| Compound | Space group | Case | Theory | Remark | Result |
|---|---|---|---|---|---|
| a-Ti-Al-Nb-O (cation ratio Ti:Al:Nb = 41:36:23) | - | - | ML-r2SCAN with HSE06's shift | a learned potential made the glass; this method failed a lab check | predicted Tauc optical gap 4.17 eV |
| a-S-Ge-Sn (37 at.% Ge and 6 at.% Sn, balance S) | - | - | ML-r2SCAN with HSE06's shift | a learned potential made the glass; this method failed a lab check | predicted Tauc optical gap 1.57 eV |
| crystalline Zn₃WC₄ gate electrode on amorphous ZrO₂, interfacial oxygen 2 nm⁻² | - | - | ML-r2SCAN meta-GGA | a learned potential made the glass | ideal work of separation with unrelaxed surfaces 2.98 J/m² |
| ZnIn₂Te₃Se | P2₁2₁2₁ | - | ML-r2SCAN+rVV10 | - | predicted E_gap 1.16 eV |
| Pu₂Ge₂SeO₉ | P2₁ | - | ML-r2SCAN meta-GGA | - | enthalpy of formation -2.26 eV atom⁻¹ |
| a-Hf₃₅.₅Si₂.₇O₃₂.₈N₂₉.₁ | - | - | ML-r2SCAN+rVV10 | a learned potential made the glass | E 165 GPa |
| Pm-3m FeCo(110) on I4/mcm Fe2B(101), fit 2 | - | - | ML-r2SCAN+rVV10 | this method failed a lab check | ideal work of separation 4.42 J/m² |
| orthorhombic Sc₂Se₃(001) covered by rhombohedral CrCl₃(0001) | - | - | ML-r2SCAN+rVV10 with HSE06 band edges | - | valence-band edge of CrCl₃ above that of Sc₂Se₃ -3.10 eV |
| monoclinic Ni₃Sn₄(001)/rhombohedral LaAlO₃(101̄4) | - | - | ML-r2SCAN+rVV10 with HSE06 band edges | this method failed a lab check | φ_Bn 1.45 eV |
| LiGaAl₄S₈ | P4̄2m | - | ML-r2SCAN meta-GGA | - | static dielectric constant ε_0 7.3 |
| Ga6Pb3Se8S4 | P3 | (0001) surface, from the bulk band edges | ML-r2SCAN+rVV10 | - | VBM depth below vacuum 5.67 eV |
| amorphous Hf₀.₈Ga₀.₂O₁.₉ on 4H-SiC | - | - | ML-r2SCAN with hybrid band edges | a learned potential made the glass; this method failed a lab check | conduction-edge offset (Hf₀.₈Ga₀.₂O₁.₉ relative to 4H-SiC) 0.74 eV |
| BaGd2O6 | Immm | - | ML-r2SCAN meta-GGA | - | B_0 115 GPa |
| Sr₂Ag₂PoRhF₇ | P1̄ | calculated at 300 K | ML-r2SCAN meta-GGA | - | κ_lat without phonon-isotope scattering 0.99 W/(m·K) |
| LuLaTa₂O₈ | P2 | - | ML-r2SCAN meta-GGA | - | modulus of rigidity (G) 65 GPa |
| CeOSe | P4/nmm | N on O's site | ML-r2SCAN with HSE06 band edges | further charges may be stable | (0/1-) acceptor level above the valence band 0.05 eV |
| Ni₄InSb₁₂ | F4̄3m | - | ML-r2SCAN+rVV10 | - | predicted E_gap 0.00 eV |
| ordered RbLiSn₀.₆Ge₀.₄Se₂ | P2₁/c | - | ML-r2SCAN meta-GGA | - | effective mass of electrons 0.98 m_e |
| amorphous Si75Al18La7 oxide | - | - | ML-r2SCAN meta-GGA | a learned potential made the glass | per-atom formation energy -3.00 eV atom⁻¹ |
| interface between Ni(001) and ZnTiO₃(101̄4) | - | - | ML-r2SCAN+rVV10 | this method failed a lab check | ideal work of separation 1.70 J/m² |
| C₈H₄O₄Sn | C2 | - | ML-r2SCAN+rVV10 | - | effective mass of electrons 3.8 m_e |
| interface between TiN(001) and B-terminated TaB₂(0001) | - | - | ML-r2SCAN+rVV10 | this method failed a lab check | ideal work of separation 2.05 J/m² |
| a-La₁₅.₁Si₁₂.₄W₁₁.₃O₂₀.₈N₄₀.₄ | - | - | ML-r2SCAN+rVV10 | a learned potential made the glass | energy of formation ΔE_f -1.88 eV atom⁻¹ |
| Zr₃ZnN(100) | Cmcm | - | ML-r2SCAN meta-GGA | - | energy of adsorption of NH₃ (r²SCAN meta-GGA) -1.33 eV |